Within ML-r2SCAN+rVV10, the Ga2Ge2As (101) surface (I41/amd) is found to have a WF of 4.7 eV.
Within ML-r2SCAN+rVV10 with HSE06 band edges, a Zn atom occupying a Cu lattice site in copper mercury aluminum selenide (CuHg2AlSe4) (I-4) (under the most favorable growth conditions for the defect) (remark: further charges may be stable) is found to have a formation energy with the Fermi level at midgap of -0.1 eV.
niobium selenide (Nb5Se2) (I4/mmm) was studied in ML-r2SCAN, where its electron-phonon resistivity at 300 K equals 54 μΩ·cm.
Within ML-r2SCAN+rVV10 with HSE06 band edges, the TiN(001)/SnO2(101) (rutile structure) interface is found to have a Schottky barrier height for electrons of -0.4 eV.
the Hf5P2Se4 bilayer was studied in ML-r2SCAN+rVV10 (remark: this method failed a lab check), where its interlayer separation energy equals 0.39 J m⁻².
amorphous silicon-antimony-tellurium (51 at.% Si, 30 at.% Sb and 19 at.% Te) was studied in ML-r2SCAN+rVV10 (remark: a learned potential made the glass), where its mass density equals 4.5 g/cc.
LaYO3(100)/Ag2ZnSiS4(010) was studied in ML-r2SCAN+rVV10 with HSE06 band edges, where its VBO (LaYO3 relative to Ag2ZnSiS4) equals -1.1 eV.
TeO3(11-20)/BaF2(110), coincidence cell 2 was studied in ML-r2SCAN+rVV10 with HSE06 band edges, where its VBO (TeO3 relative to BaF2) equals -0.7 eV.
amorphous Sn23.5W5.2Ga3.5O67.8 was studied in ML-r2SCAN (remark: a learned potential made the glass), where its zero-frequency dielectric constant equals 14.
PoTeSe (Pmn21) was studied in ML-r2SCAN+rVV10 (remark: without LO-TO splitting), where its highest optical phonon frequency at Γ equals 173 cm⁻¹.
the Ta2CAs (12-32) surface (R3m) was studied in ML-PBEsol, where its surface energy equals 1.9 J m⁻².
A Cr atom occupying a W lattice site in zinc tin tungsten oxide (ZnSnWO6) (P-31c) was studied in an ML model of the study of a defect (r2SCAN, against HSE06's band edges) (remark: further charges may be stable), where its mid-gap defect formation energy in the most favourable chemical-potential limit equals 1.4 eV.
potassium palladium oxide (KPd2O4) (Pnnm) was studied in ML-r2SCAN, where its predicted E_gap equals 0.0 eV.
the Rh-Pd-Al compound RhPd5Al6 (Immm) was studied in ML-r2SCAN, where its enthalpy of formation equals -0.9 eV per atom.
Within ML-r2SCAN+D4, the (100) surface of K6Ti3Al3Te14 (P21) is found to have a VBM depth below vacuum of 4.4 eV.
Within ML-r2SCAN, amorphous Fe60In28Si12 (remark: a learned potential made the glass) is found to have a formation energy per atom (E_form) of 0.2 eV per atom.
Within ML-r2SCAN+rVV10 with HSE06 band edges, Bi2Te3(0001) contacted by TaSi2(10-10) (remark: this method failed a lab check) is found to have a Schottky barrier height for electrons of -0.7 eV.
Ca2NbO3N (Cmc21) was studied in ML-r2SCAN, where its ε_s equals 14.
Within ML-r2SCAN+U, the (0001) face of scandium cobalt oxide (ScCoO3) (R-3) (from the bulk band edges) is found to have a VBM depth below vacuum of 5.7 eV.
The (10-11) face of La-Cu-Y compound LaCuY (P-62m) was studied in ML-r2SCAN+rVV10, where its WF equals 2.9 eV.
Within ML-r2SCAN, the Hf6BC5 (31-2) surface (C2/m) is found to have a WF of 3.8 eV.
Sr3Cu2P4 (C2/m) was studied in ML-r2SCAN (remark: without LO-TO splitting), where its highest optical phonon frequency at Γ equals 381 cm⁻¹.
Within ML-r2SCAN+rVV10, the spinel HgAl2Se4 (100) surface is found to have a VBM depth below vacuum of 5.9 eV.
Within ML-r2SCAN+rVV10 with HSE06 band edges, a TiN(100) contact to GeS monolayer (remark: this method failed a lab check) is found to have a Schottky barrier height for electrons of 0.3 eV.